# Approximate values from a learned model

ML-r²SCAN+U gives Ac2MgTiO6 in No. 225 a hole eff. mass of 1.85 m₀.
ML-r²SCAN gives Mg2Ge3Mo3Ru8 in No. 139 a room-temperature resistivity of 37.1 uOhm cm.
ML-r²SCAN+rVV10 predicts that Rb2ZnSiTe4 in No. 121 has an estimated band gap E_g of 1.35 eV.
ML-r²SCAN predicts that Hf3GeP in No. 63 has a room-temperature resistivity of 37.1 uOhm cm.